Estimates, from a fitted model

# ML-estimated band gap [eV]; ML-estimated total thermal conductivity [W/m·K]
La0.84Al2.16C2FO8 is 6.81 2.97
beryllium arsenide (Be3As2) is 1.33 16.2
La1.4V0.6O2.28K0.66 is 1.20 2.31
CsDyO2 is 4.58 2.01
NaRuS2O8 is 2.19 3.30
SrZnTeO is 2.62 2.08
HgLaAgS3 is 2.17 0.55
Mg0.36Hg0.64Te is 0.86 0.79